Surrogate-model predictions

Formula & Case & Theory & Result \\
\hline
LaAlO3 & mobile interstitial Zr with charge +4, rhombohedral & ML-predicted r2SCAN & migration barrier 2.86 eV \\
antiferrodistortive SrTiO3 & Fe on Ti's site next to Mg on Ti's site & estimated HSE06 & association energy for Fe_Ti(+1) + Mg_Ti(-2) → Fe_Ti–Mg_Ti(-1) 0.13 eV \\